Compound  Space group  System  Functional  Remark  Result
orthorhombic Ba2ZnO3  Cmc21  missing oxygen atom, under the most favorable growth conditions for the defect  ML-r2SCAN with HSE06 band edges  further charges may be stable  formation energy with the Fermi level at midgap 0.6 eV
Pb0.5Ca0.5HfO3/SrSnO3 heterojunction, (001) orientation, at the in-plane lattice constant of SrTiO3  -  -  an ML model of a dielectric-dependent hybrid + spin-orbit coupling  this method failed a lab check  CBO (second layer − the first layer) -1.5 eV
film of Ta2Ni on β-Ga2O3(010)  -  -  ML-r2SCAN with HSE06 band edges  this method failed a lab check  barrier height ΦBn 0.2 eV
amorphous silicon magnesium yttrium oxynitride (Si0.55Mg0.32Y0.13O0.808N0.538)  -  -  ML-DFT-r2SCAN  a learned potential made the glass  zero-frequency dielectric constant 10
film of TiAl3 on SiGe(001)  -  -  ML-r2SCAN with HSE06 band edges  this method failed a lab check  barrier height ΦBn 0.5 eV
GaAs0.3125Sb0.6875/In0.5625Ga0.4375As0.1875Sb0.8125 on InP(001)  -  -  ML-HSE06 + spin-orbit coupling  this method failed a lab check  CBO (second layer − the first layer) -0.1 eV
amorphous Si13Ge11Te76  -  -  ML-r2SCAN+D3  a learned potential made the glass  formation energy per atom 0.1 eV atom⁻¹
Ti2Cu2H3Br9  P21/m  -  ML-r2SCAN+U  -  bulk modulus B0 11 GPa
Al host with V solute at T = 800 K  -  -  ML-DFT-r2SCAN  -  grain boundary segregation free energy -0.2 eV
monoclinic GaLa2As3  Cc  (010) facet  ML-RPBE  -  adsorption energy of CO calculated with the RPBE functional -0.4 eV
orthorhombic TbZr3Ir2  Fmm2  -  ML-DFT-r2SCAN  4f levels left out  predicted bandgap energy 0.0 eV
orthorhombic LiTmSiO4  Pnma  nitrogen on the oxygen site  ML-DFT-HSE06  further charges may be stable; 4f levels left out  (+1/0) level relative to the valence band maximum 1.3 eV
tetragonal Sr4Cu8Sb8Te21S3  P4/n  -  ML-r2SCAN+rVV10  -  rigidity modulus 18 GPa
Ge$_{25}$Se$_{57}$Te$_{18}$ glass  -  -  ML-r2SCAN+rVV10  a learned potential made the glass  mass density (ρ) 4.5 g/cc
amorphous SiO2/HfO2 gate stack with VO_x dipole layer  -  -  ML-DFT-r2SCAN  a learned potential made the glass; this method failed a lab check; the HfO2 is largely crystalline  ΔVth -0.23 V
cubic CrN(100) on top of orthorhombic Sr2Si(100), lattice match 3  -  -  ML-r2SCAN+rVV10  this method failed a lab check  W_sep 0.9 J m⁻²
amorphous Co64Bi36 oxide  -  -  ML-r2SCAN with HSE06's shift  a learned potential made the glass; this method failed a lab check  predicted Eg (Tauc) 3.4 eV
Ir3Ta in contact with a-SiO2  -  -  ML-DFT-r2SCAN  a learned potential made the glass; this method failed a lab check  gate electrode EWF 4.6 eV
amorphous Si0.54Al0.33Mg0.13O1.7  -  -  ML-DFT-HSE06  a learned potential made the glass  predicted band gap (tail states included) 5.6 eV
amorphous Y34Nb25Hf24Zr17 oxide  -  -  ML-r2SCAN+rVV10  a learned potential made the glass  formation energy per atom -3.5 eV atom⁻¹
Dy2O3  Ia-3  N on O's site  ML-DFT-HSE06  further charges may be stable; 4f levels left out  (+1/0) level relative to the valence band maximum 1.8 eV
amorphous Sn0.67Al0.19Zn0.14O1.77  -  -  ML-r2SCAN+rVV10  a learned potential made the glass  mass density (ρ) 6.0 g/cc
film of tetragonal Pd4Se(110) on pyrochlore La2Zr2O7(110)  -  -  ML-r2SCAN+rVV10 with HSE06 band edges  this method failed a lab check  barrier height ΦBn 2.5 eV
orthorhombic Tl3SbS4  Pmm2  -  ML-r2SCAN+rVV10, without spin-orbit coupling, over all directions  -  effective mass of electrons 0.5 m_e
Ba3Li5CaTlSb2O13  Cc  at 300 K  ML-DFT-r2SCAN  -  lattice thermal conductivity κ_pure of isotopically pure material 1.7 W m-1 K-1
amorphous Sb42Nb32Te26  -  -  ML-r2SCAN+rVV10  a learned potential made the glass  mass density (ρ) 6.5 g/cc
cubic HfW4Te8  F-43m  -  ML-r2SCAN+rVV10  -  effective mass of electrons 1.4 m_e
orthorhombic CaEu2Pb6Br6Cl12  Cmc21  -  ML-r2SCAN+rVV10  -  effective mass of electrons 0.9 m_e
Al host with N solute at T = 650 K  -  -  ML-DFT-r2SCAN  -  grain boundary segregation free energy -0.3 eV
film of fcc Pt(100) on monoclinic BiVO4(11-1)  -  -  ML-r2SCAN+rVV10 with HSE06 band edges  this method failed a lab check  barrier height ΦBn 1.2 eV
triclinic C16H11NO3  P-1  -  ML-r2SCAN+rVV10  -  mh 8 m_e
Cr2In6AsO15  P21/c  -  ML-DFT-HSE06  -  ε∞ 4.8